Surrogate-model predictions

According to estimated HSE06, the O-on-C substitution next to Y at a site normally held by C in diamond (C) has an energy lowering upon pairing, O_C(+1) + Y_C(+1) → O_C–Y_C(+2) of 3.97 eV.

At the ML-predicted HSE06 level, a vacancy on the Si sublattice with Cd occupying one Si site as its nearest neighbour in β-Si3N4 (space group P63/m) shows a charge-conserving binding energy for Cd_Si(-2) + v_Si(-2) → Cd_Si–v_Si(-4) of -0.98 eV.

At the ML-predicted HSE06 level, Ga at a Sr site paired with Ge at a Ti site in antiferrodistortive SrTiO3 shows a binding energy with the Fermi level at the conduction band's bottom of -0.06 eV.

At the surrogate HSE06 level, the Mo_Zr-O_Zr pair in monoclinic ZrO2 (space group P21/c) shows a pair binding energy for a Fermi level at the host's own trapped hole's level of -0.1 eV.

According to estimated HSE06, the first-neighbour pair formed by the Cr interstitial and F at a site normally held by Si in SiGe, ordered as zinc blende (the real alloy is random) has a binding energy for F_Si(-1) + Cr_i(0) → F_Si–Cr_i(-1) of 1.67 eV.

According to ML-predicted HSE06, C substituting for O beside a Be atom occupying a Zr site in HfZrO4 (space group Pc) (an ordered alloy) has a binding energy (positive if they attract) (Be_Zr(-2) + C_O(+6) → Be_Zr–C_O(+4)) of 4.8 eV.

At the surrogate HSE06 level, the 1NN complex of a single Sc atom replacing Al with As substituting for N in wurtzite AlN shows a charge-conserving binding energy for As_N(+3) + Sc_Al(0) → As_N–Sc_Al(+3) of 0.58 eV.

At the surrogate HSE06 level, the Y_Ga-Be_i complex in wurtzite GaN (space group P63mc) shows a complex binding energy for total charge +2 of 0.37 eV.

At the ML-predicted HSE06 level, the Mg_Si-Cu_i pair in diamond cubic Si (space group Fd-3m) shows a binding energy with pair and constituents neutral of 1.74 eV.

According to ML-predicted HSE06, O in place of one P atom next to a Be atom at an interstitial site in cubic GaP has a binding energy of the complex formed via O_P(+1) + Be_i(0) → O_P–Be_i(+1) of 1.73 eV.

According to estimated HSE06, the nearest-neighbour pair of substitutional Sn on the Ge site and one P atom in place of a host Ge atom in quartz-type GeO2 has a binding energy associated with P_Ge(-1) + Sn_Ge(0) → P_Ge–Sn_Ge(-1) of 1.15 eV.

At the ML-estimated HSE06 level, the nearest-neighbour pair of substitutional Sn on the Al site and interstitial N in theta-Al2O3 shows a binding energy with the Fermi level at the valence band's top of -1.44 eV.